Estimated by a model fitted to DFT

- rock salt titanium carbide, C-vacancy-assisted migration of C-site Sn: surrogate DFT-r2SCAN migration barrier 5.83 eV
- wurtzite ZnO (P63mc), In on Zn's site next to Y on Zn's site: ML-DFT-HSE06 Eb (p-type limit, EF = Ev, positive means attraction) -0.46 eV
- hafnon (hafnium silicate), Cu–vacancy defect pair (Cu_Hf–V_Si): estimated DFT-HSE06 (remark: shallow levels aren't counted) acceptor ionization energy (-/0) 0.9 eV
- aluminum arsenide, Li–P defect pair (Li_Al–P_As): surrogate DFT-HSE06 Eb (Li_Al′ + P_As^{×} -> (Li_Al–P_As)′, positive means attraction) 0.35 eV
- low quartz (silica), Li–Na defect pair (Li_i–Na_i): ML-DFT-HSE06 (remark: shallow levels aren't counted) trap depth Ec − Et (0/2+) 2.66 eV
- gallium arsenide, diffusion of interstitial S, doubly negative: ML-estimated DFT-HSE06 migration barrier 1.12 eV
- alpha-Al2O3 (R-3c), Li on Al's site next to interstitial Co: ML-DFT-HSE06 Eb (EF = Ev + Eg/2, positive means attraction) 1.82 eV
- Cu2O (Pn-3m), Be on Cu's site next to interstitial F: ML-predicted DFT-HSE06 Eb (neutral pair from neutral constituents, positive means attraction) 2.28 eV